Estimates, from a fitted model

For each compound: ML-estimated CTE [10⁻⁶/K]; ML-estimated room-temperature thermal conductivity [W/(m K)]
CsZnAs 21.5 2.09
Sm₃AlS₆ 12.1 1.32
LaAg₀.₈Cu₀.₂Sb₂ 15.4 17.8
K2BaO2 21.7 2.00
YZn₁₃ 20.0 47.3
Ni0.6Co0.4Rh2InB 11.4 20.8
MgSe₂ 13.6 2.87
Ti₀.₄Ga₀.₆C₀.₉₆ 8.3 25.0
Sr₈Pm₆Se₂S₁₅ 11.9 1.32
Al₀.₁₃₀₃B₀.₈₇₁₇Fe₀.₀₀₃HO₂ 19.2 3.49
Al0.83Y0.17N 5.3 4.73
CeC 9.1 10.6
GdPb 14.7 17.4
SrTi(BrO3)2 24.5 1.38
Mg11C2N10 [P42/mnm] 11.0 6.0
Rh3Sb 11.2 18.4
Co₀.₄Mg₀.₆O 11.6 9.1
LuSm15O24 9.2 3.23
Cd₃PtO₂(YO₃)₂ [C2/m, No. 12] 11.0 1.89
Pd₄Rh 11.5 61
Cd₀.₉₈Mg₀.₀₂ 30.4 80
RbHgAuCl₅ 35.0 0.52
Rh₆Ni 9.2 102
Sr₅Er₈Zn₄O₂₁ 11.8 2.02
TiZrF₁.₃Cl₅.₂ 18.4 1.22
SnC8N6 18.9 4.93
Rb2SnF6 29.0 2.34
Mo0.24V0.76 8.1 37.5
P₃Sb₂Se₆ 18.6 1.06
MgP 11.7 3.64
AlTlTe₂ 14.0 0.61
InSb₃As₃P 11.8 1.20